Values estimated by a neural network for possibly hypothetical materials (not calculations):

51.1ZrO2–35.2TiO2–13.6La2O3 glass (mol%) by ML-r2SCAN+rVV10 (remark: a learned potential made the glass) → formation energy -3.6 eV/atom
glassy Ni50Zr25K25 by ML-r2SCAN (remark: a learned potential made the glass) → formation energy 0.0 eV/atom
glassy Fe58Ba25Nb17 by ML-r2SCAN (remark: a learned potential made the glass) → formation energy 0.2 eV/atom
C84Hf11N5 glass (2.814 g/cm3) by ML-r2SCAN+rVV10 (remark: a learned potential made the glass) → formation energy 0.4 eV/atom
53.2In2O3–30.3Ga2O3–16.5SiO2 glass (mol%) by ML-r2SCAN+rVV10 (remark: a learned potential made the glass) → formation energy -2.0 eV/atom
amorphous Al62Ti19Si19 oxide by ML-r2SCAN+rVV10 (remark: a learned potential made the glass) → formation energy -3.2 eV/atom
39Y2O3–52.9ZrO2–8.1Ta2O5 glass (mol%) by ML-r2SCAN+rVV10 (remark: a learned potential made the glass) → formation energy -3.7 eV/atom
41.9BaO–38.3HfO2–16.8La2O3–3Al2O3 glass (mol%) by ML-r2SCAN+rVV10 (remark: a learned potential made the glass) → formation energy -3.5 eV/atom
40.7Lu2O3–22Ta2O5–26MgO–11.4SiO2 glass (mol%) by ML-r2SCAN+rVV10 (remark: a learned potential made the glass) → formation energy -3.4 eV/atom
58HfO2–42BaO glass (mol%) by ML-r2SCAN+rVV10 (remark: a learned potential made the glass) → formation energy -3.5 eV/atom
amorphous Si62Mg38 oxynitride with 17% N by ML-r2SCAN+rVV10 (remark: a learned potential made the glass) → formation energy -2.6 eV/atom
73.6HfO2–9.9Y2O3–16.5ZrO2 glass (mol%) by ML-r2SCAN+rVV10 (remark: a learned potential made the glass) → formation energy -3.8 eV/atom
amorphous Fe27B28Co15Y30 by ML-r2SCAN (remark: a learned potential made the glass) → formation energy -0.1 eV/atom
amorphous Ni40Si32Zr28 oxide by ML-r2SCAN+rVV10 (remark: a learned potential made the glass) → formation energy -2.8 eV/atom
amorphous La55Si45 by ML-r2SCAN (remark: a learned potential made the glass) → formation energy -0.6 eV/atom
Ge36Ga30Se34 glass by ML-r2SCAN+rVV10 (remark: a learned potential made the glass) → formation energy -0.2 eV/atom
Al0.85La0.15O0.846N0.436 glass by ML-r2SCAN+rVV10 (remark: a learned potential made the glass) → formation energy -2.6 eV/atom
amorphous Se44Sn35Al12Ta9 oxide by ML-r2SCAN+rVV10 (remark: a learned potential made the glass) → formation energy -1.7 eV/atom
Sb24K18Te58 glass by ML-r2SCAN+rVV10 (remark: a learned potential made the glass) → formation energy -0.2 eV/atom
N49H51 glass (2.563 g/cm3) by ML-r2SCAN+rVV10 (remark: a learned potential made the glass) → formation energy 0.0 eV/atom
Mo35B47Sn13W5 glass by ML-r2SCAN (remark: a learned potential made the glass) → formation energy 0.1 eV/atom
75.8MgO–13.7K2O–10.6Ta2O5 glass (mol%) by ML-r2SCAN+rVV10 (remark: a learned potential made the glass) → formation energy -2.8 eV/atom
WO0.844N1.437 glass by ML-r2SCAN+rVV10 (remark: a learned potential made the glass) → formation energy -1.1 eV/atom
amorphous In64Zn31Zr5 oxide by ML-r2SCAN+rVV10 (remark: a learned potential made the glass) → formation energy -1.8 eV/atom